{"formula": "monolayer MoSe2 on RuO2(110)", "xc": "ML-r²SCAN+rVV10 with HSE06 band edges", "remark": "this method failed a lab check", "Schottky barrier Φ_n [eV]": 1.4}
{"formula": "TaC(100)/ML ZrNCl contact", "xc": "ML-r²SCAN+rVV10 with HSE06 band edges", "remark": "this method failed a lab check", "Schottky barrier Φ_n [eV]": 0.0}
{"formula": "Pd(111)/ML PtTe₂ contact", "xc": "ML-r²SCAN+rVV10 with HSE06 band edges", "remark": "this method failed a lab check", "Schottky barrier Φ_n [eV]": 1.0}
{"formula": "Sn(100)/ML phosphorene contact", "xc": "ML-r²SCAN+rVV10 with HSE06 band edges", "remark": "this method failed a lab check", "Schottky barrier Φ_n [eV]": 0.4}
{"formula": "monolayer PtTe2 on TiSe2", "xc": "ML-r²SCAN+rVV10 with HSE06 band edges", "remark": "this method failed a lab check", "Schottky barrier Φ_n [eV]": 1.0}
{"formula": "monolayer WSSe (S side down) on Ag(110)", "xc": "ML-r²SCAN+rVV10 with HSE06 band edges", "remark": "this method failed a lab check", "Schottky barrier Φ_n [eV]": 0.3}
{"formula": "Pd(111)/ML TiS₃ contact", "xc": "ML-r²SCAN+rVV10 with HSE06 band edges", "remark": "this method failed a lab check", "Schottky barrier Φ_n [eV]": 0.3}
{"formula": "monolayer Bi2Se3 on Ga(010)", "xc": "ML-r²SCAN+rVV10 with HSE06 band edges", "remark": "this method failed a lab check", "Schottky barrier Φ_n [eV]": -0.8}
{"formula": "In(101)/ML MoTe₂ contact", "xc": "ML-r²SCAN+rVV10 with HSE06 band edges", "remark": "this method failed a lab check", "Schottky barrier Φ_n [eV]": 0.4}
{"formula": "MoSi₂(110)/ML WSe₂ contact", "xc": "ML-r²SCAN+rVV10 with HSE06 band edges", "remark": "this method failed a lab check", "Schottky barrier Φ_n [eV]": 0.6}
{"formula": "Bi(0001)/ML MoS₂ contact", "xc": "ML-r²SCAN+rVV10 with HSE06 band edges", "remark": "this method failed a lab check", "Schottky barrier Φ_n [eV]": 0.2}
{"formula": "monolayer HfSe2 on Sn(101)", "xc": "ML-r²SCAN+rVV10 with HSE06 band edges", "remark": "this method failed a lab check", "Schottky barrier Φ_n [eV]": 0.2}
{"formula": "monolayer PdSe2 on V(100)", "xc": "ML-r²SCAN+rVV10 with HSE06 band edges", "remark": "this method failed a lab check", "Schottky barrier Φ_n [eV]": 1.3}
{"formula": "VSe₂/ML SnSe contact", "xc": "ML-r²SCAN+rVV10 with HSE06 band edges", "remark": "this method failed a lab check", "Schottky barrier Φ_n [eV]": 1.5}
{"formula": "monolayer h-BN on Ti3C2Cl2", "xc": "ML-r²SCAN+rVV10 with HSE06 band edges", "remark": "this method failed a lab check", "Schottky barrier Φ_n [eV]": 3.6}
{"formula": "WSi₂(110)/ML ZrNCl contact", "xc": "ML-r²SCAN+rVV10 with HSE06 band edges", "remark": "this method failed a lab check", "Schottky barrier Φ_n [eV]": 0.1}